1. Ba5Ce2Cr2Sn3C4 [P63/mcm]: ML-DFT (r2SCAN) energy of formation -0.39 eV per atom
2. GaAg3Sr2Ge4 [P-4m2, tetragonal]: ML-DFT (r2SCAN) plasma frequency 4.37 eV
3. Ag4Sr2AsPO12 [C2/m, monoclinic]: ML-DFT (r2SCAN) energy of formation -1.60 eV per atom
4. Ru [P63/mmc, hexagonal], dilute Se solute: ML-DFT (r2SCAN) heat of solution from its element 1.92 eV